Crystal; Symmetry; Theory; Result
cubic Sr2RuH6; Fm-3m; ML-r2SCAN meta-GGA; minimum lattice thermal conductivity 1.1 W/(m K)
monoclinic Bi4(P2S6)3; P2_1/c; ML-r²SCAN+rVV10; distance to the next valence band 0.00 eV
orthorhombic Zr2Co3Ir4; Fmmm; ML-r2SCAN meta-GGA; lowest plasma frequency 2.9 eV
NbFe4Sb; F-43m; ML-r2SCAN meta-GGA; magnetic moment 1.46 μB/atom
hexagonal YPdSnGa; P6_3mc; ML-r2SCAN meta-GGA; elastic constant (C12) 78 GPa
Sr3GeSbAs2; P21/c; ML-r²SCAN + SOC; valence spin splitting coefficient α 0.000 eV Å
AgPmCr4Se8; F-43m; ML-r2SCAN meta-GGA; transverse sound speed 1.9 km/s
KBaUO4; I4mm; ML-r²SCAN+U and HSE06; highest polar longitudinal frequency 717 cm-1